## cesium zirconium chloride (No. 225)
ML-r²SCAN+rVV10 results
remark: without LO-TO splitting
top zone-centre optical mode: 320 1/cm

## Mn2SiO4 (Pnma), at 300 K
ML-r²SCAN+U results
monoisotopic lattice thermal conductivity: 4.1 W/m-K

## amorphous SiO2/HfO2 stack with an oxide layer whose cations are 50% vanadium and 50% scandium
ML-DFT (r2SCAN) results
remark: a learned potential made the glass; this method failed a lab check; the HfO2 is largely crystalline
Vt shift: -0.156 V

## β-AlxIn1−xGaO3 (x = 0.75)/β-Al1.25In0.25Ga0.5O3 interface, (−201) orientation, at the in-plane lattice constant of β-In0.25Ga1.75O3
an ML model of a dielectric-dependent hybrid + SOC results
remark: this method failed a lab check
valence band offset of β-Al0.75In0.25GaO3 with respect to β-Al1.25In0.25Ga0.5O3: 0.18 eV